| compound | symmetry | system | functional | remark | result |
|---|---|---|---|---|---|
| rhombohedral Na₂LiInH₆ | R3 | - | ML-r²SCAN | without LO-TO splitting | highest phonon wavenumber at q = 0 (without LO–TO splitting) 1531 1/cm |
| NiAl(110)–single-layer Bi₂Te₃ interface | - | - | ML-r2SCAN+rVV10 with HSE06 band edges | this method failed a lab check | electron Schottky barrier -0.7 eV |
| Fm-3m Ir(111) on R-3m LaCuO2(01-12) | - | - | ML-r2SCAN+rVV10 | this method failed a lab check | interface separation energy 1.6 J m-2 |
| β-(In₀.₁₂₅Ga₀.₈₇₅)₂O₃/β-(Al₀.₂₅Sc₀.₇₅)₂O₃ heterojunction, strained to β-Al₁.₂₅Ga₀.₇₅O₃ (001) | - | - | an ML model of a dielectric-dependent hybrid+SOC | this method failed a lab check | valence band step from β-Al₀.₅Sc₁.₅O₃ to β-In₀.₂₅Ga₁.₇₅O₃ 0.1 eV |
| hexagonal ScMgGa₄ | P6/mmm | - | ML-r²SCAN | - | bulk modulus 71 GPa |
| tetragonal silver indium telluride (AgInTe₂) | I4̄2d | migration of the Ag vacancy, ion charge: 1, path: the easiest | ML-r2SCAN+rVV10 on a learned potential's paths | - | migration energy ΔE_m 0.7 eV |
| Ba₀.₂Se₀.₅₈S₀.₂₂ glass | - | - | ML-r2SCAN+rVV10 | a learned potential made the glass | E 20 GPa |
| zircon-type hafnium orthosilicate | - | O-site Pd (PdO) | ML-r2SCAN with HSE06 band edges | further charges may be stable | acceptor ionization energy (0/−1) 4.4 eV |
| rhombohedral Fe₄PS₇ | R3 | Fe-on-P antisite (FeP) | ML-r2SCAN with HSE06 band edges | further charges may be stable | acceptor ionization energy (0/−1) 0.9 eV |
| monoclinic NbTe₃P₃Se₃ | C2/m | - | ML-r2SCAN+rVV10 | - | modulus of rigidity 13 GPa |
| LiC6 | P-6m2 | - | ML-r²SCAN | - | formation energy 0.0 eV per atom |
| Zn2AlPN4 | Pc | interstitial P | ML-r2SCAN with HSE06 band edges | further charges may be stable | ε(+1/0) − E_v 2.9 eV |
| orthorhombic NiV₂(NH₃)₂O₆ | Pnma | - | ML-r2SCAN+U | - | electron effective mass 5 mₑ |
| Hf5BN4 | Cmcm | - | ML-r²SCAN | - | predicted E_g 0.0 eV |
| β-(Al₀.₃₇₅Ga₀.₆₂₅)₂O₃/β-(Al₀.₇₅In₀.₂₅)₂O₃ heterojunction, strained to β-Ga₂O₃ (001) | - | - | an ML model of a dielectric-dependent hybrid+SOC | this method failed a lab check | valence band step from β-Al₁.₅In₀.₅O₃ to β-Al₀.₇₅Ga₁.₂₅O₃ 0.2 eV |
| Ti₀.₁₄Se₀.₈₆ glass | - | - | ML-r2SCAN+rVV10 | a learned potential made the glass | per-atom formation energy -0.3 eV per atom |